Estimates, from a fitted model

Columns: ML-estimated lattice constant c [Å]; ML-estimated enthalpy of formation from the elements [eV per atom]; ML-estimated volume modulus [GPa]
YMg₂Ge₂ (P3̄m1): 7.1 -0.58 61
YbCo₂Zn₃ (P6/mmm): 3.86 -0.27 105
InAl0.2Ga0.8As2 (I-42d): 12.3 -0.36 67
La₆RhCl₃ (R3̄c): 14.7 -1.43 42.5
Ho₀.₁Er₀.₉Al₂Ge₂ (P3̄m1): 8.0 -0.49 80
Eu₂MgSi₂Se₆O (P4̄2₁m): 6.6 -1.63 43.5
Yb₆Bi₂Mo (P6̄2m): 6.0 -0.49 42.9
K₂ScSn₂O₆F (P4₂/mnm): 8.7 -2.51 101
ErMgPO (R3̄m): 24.2 -2.40 105
LiLaSb₂ (P4/nmm): 11.4 -1.01 54
Rb₃Ba₄C₃O₉F₅ (P6₃mc): 7.7 -2.81 45.4
Ba(GaSi)₂ (P3̄m1): 7.4 -0.39 59
BaIn₂Fe₂S₇ (P4₂/mnm): 9.3 -0.99 41.5
Sr₃Nd₃B₅O₁₅ (P6₃mc): 7.5 -3.31 113
ZrAsS (P4/nmm): 7.3 -1.38 114
K7CaY2Cr15O30 (R32): 15.9 -2.48 136
Sc₀.₀₆Cu₀.₀₁Bi₁.₉₄Te₂S (R3̄m): 34.7 -0.26 38.9
LiVCoCl6 (P42nm): 11.2 -1.46 23.3
CeV₂H₂O₆ (P3̄m1): 7.2 -2.50 103
Mg₃Pd₄ (R3̄): 9.0 -0.63 111
Pt₃Rh (P4/mbm): 4.92 0.01 264
Mo₀.₇₆₈Ti₀.₀₃₂B₁.₉C₀.₁ (P6/mmm): 6.2 -0.35 276
TmIr3La2 (P6/mmm): 7.7 -0.75 123
BaCrGeO₆ (P3̄1c): 7.1 -2.21 81
BaMnSi₂O₆ (R3̄m): 12.8 -3.05 81
Mn₂.₂Co₀.₈SO₆ (R3̄): 11.2 -1.81 85
Ca₂PdO₂Cl₂ (I4/mmm): 14.3 -2.33 65
Sr2Fe3(SeO)2 (I4/mmm): 17.4 -1.63 68
Sm4Fe2P5 (P-3m1): 9.7 -1.32 94
Ba₅P₃H (P6₃/mcm): 11.0 -1.07 32.8
Ta₂NSe (P6₃/mmc): 14.5 -0.97 135
Ba₂AsCl (R3̄m): 25.0 -1.92 28.3